Estimates from a network trained on simulations for real and hypothetical materials.

With ML-r2SCAN meta-GGA, we obtain for the (130) surface of Y4InCuGa4 [P4/m] a work function φ of 3.71 eV.
Calculations on Pd(111) on YVO4(100) (zircon structure) with ML-r²SCAN+rVV10 (remark: this method failed a lab check) yield a reversible work per unit area to separate the interface into two free surfaces of 0.87 J/m^2.
Calculations on amorphous 60.1TiO$_2$-30.6TeO$_2$-9.3Al$_2$O$_3$ (mol%) with ML-r²SCAN+rVV10 (remark: a learned potential made the glass) yield a Young's modulus of 87 GPa.
With ML-r2SCAN meta-GGA, we obtain for Y7Ta2Bi2S8 [Imm2] an estimated bandgap of 0.00 eV.
Calculations on Ag(001)/MoC(10$\bar{1}$1) with ML-r²SCAN+rVV10 (remark: this method failed a lab check) yield a reversible work per unit area to separate the interface into two free surfaces of 2.33 J/m^2.
With ML-r²SCAN and PBEsol, we obtain for tetragonal Bi$_2$GdO$_4$I [#123] a high-frequency dielectric constant of 6.78.
Calculations on the (0001) face of rhombohedral CoGaO$_3$ [#148] with ML-r2SCAN meta-GGA yield an IP of 5.86 eV.
Calculations on In2GaAlP4 [Cc] with ML-HSE06 hybrid DFT yield an estimated bandgap of 2.19 eV.